Every entry in this file is a machine-learned estimate of what the listed functional would return, not a calculated or measured result. Some random noise has been added.

For In (101) on Sr-ended SrVO3 (001) (cubic perovskite type) with an amount of manganese equivalent to 0.38 ML trapped beneath the film (remark: this method has passed no lab check, and failed one on pairs that react), the relaxed work of separation at the ML-predicted r²SCAN+rVV10 level of theory is about 1.1 J/m².
Method: ML-predicted r2SCAN meta-GGA; property: impurity-modified work of separation; structure: Pt (111) on La-ended La2SiO5 (010) (X1 oxyorthosilicate type) with 9.7e14 fluorine atoms per square centimetre where the two meet (remark: not checked against measurements); value: about 0.5 J/m².
For a system consisting of the Sr (001)/ZrN (110) (rock salt type) boundary decorated with 2.43 ML of nitrogen (remark: this method has passed no lab check, and failed one on pairs that react), the ML-predicted r²SCAN+rVV10 relaxed work of adhesion is about 3.1 J/m².
Method: ML-predicted r2SCAN meta-GGA; property: impurity-modified work of separation; structure: the interface between Ag (111) and ZrO2 (001) (tetragonal zirconia structure) containing chlorine at a coverage of 0.83 ML (remark: not checked against measurements); value: 0.2 J/m².
With exchange and correlation described by ML-predicted r²SCAN+rVV10, the relaxed separation work (lower of the values for leaving the impurity on the film or on the substrate) for an overlayer of Cu (001) on CoSi (110) (FeSi type) with an amount of carbon equivalent to 0.44 ML at the buried interface (remark: this method has passed no lab check, and failed one on pairs that react) is 2.2 J/m².
For the Mo (110)-on-La2SiO5 (-101) (X1 oxyorthosilicate type) interface carrying a sheet density of 9.0e14 chlorine atoms per cm² (remark: not checked against measurements), we find the ML-predicted r2SCAN meta-GGA relaxed work of separation (cost per unit area of detaching the film, with the impurity on the more favourable face) to be 0.12 J/m².
What does ML-predicted r²SCAN+rVV10 give for the relaxed work of separation (cost per unit area of detaching the film, with the impurity on the more favourable face) of Os (0001)/RuSi (110) (caesium chloride type) with oxygen at 1/3 monolayer coverage between film and substrate (remark: this method has passed no lab check, and failed one on pairs that react)? 2.6 J/m².
In the ML-predicted r2SCAN meta-GGA description of Ni (111) on ZrO2 (001) (baddeleyite structure) with 9.9 carbon atoms per square nanometre between them (remark: not checked against measurements), the relaxed interfacial work of separation is 0.76 J/m².
The table lists the ML-predicted r²SCAN+rVV10 work of separation (relaxed separated slabs minus the joined interface, per unit area, with the impurity on its preferred side) for Os (0001) bonded to NiGe (111) (MnP type) with fluorine impurities at 1.1e15 cm⁻² in between (remark: this method has passed no lab check, and failed one on pairs that react) as 1.0 J/m².
For Sn (100) deposited over an amount of zirconium equivalent to 0.65 ML on W-ended W2B (001) (CuAl2 type) (remark: not checked against measurements), we find the ML-predicted r2SCAN meta-GGA relaxed work of separation to be 2.6 J/m².
In this work, the relaxed separation work for Ce (111) on Sr-ended SrHfO3 (101) (orthorhombic perovskite type) with 12.1 atoms of oxygen per square nanometre between them (remark: not checked against measurements) at the ML-predicted r2SCAN meta-GGA level is about 1.25 J/m².
For a layer of Bi (0001) on a substrate of ZrSiO4 (101) (zircon type) with 6.8e14 atoms/cm² of boron sandwiched between them (remark: not checked against measurements), ML-predicted r2SCAN meta-GGA gives the relaxed separation work (lower of the values for leaving the impurity on the film or on the substrate) as about 0.92 J/m².
We consider the Ir (111)/ZrO2 (101) (tetragonal zirconia structure) boundary decorated with 1/4 ML of chlorine (remark: not checked against measurements), for which the ML-predicted r2SCAN meta-GGA relaxed work of separation is 0.1 J/m².
Estimated relaxed work of adhesion for the Nb (110)/MgO (001) (rock salt type) junction incorporating 5.7e14 sulfur atoms per square centimetre (remark: this method failed a lab check: a work of adhesion's change between two substrates) (ML-predicted r²SCAN+rVV10): 0.80 J/m².
The ML-predicted r2SCAN meta-GGA number for the relaxed interfacial work of separation of the Pd (001)/B-ended Mo2B (001) (CuAl2 type) interface after the addition of 9.8 atoms/nm² of sulfur (remark: not checked against measurements) is about 0.97 J/m².
